SeY3O6 (space group I4/mmm), (001)-oriented surface by ML-DFT (PBEsol) => WF 5.20 eV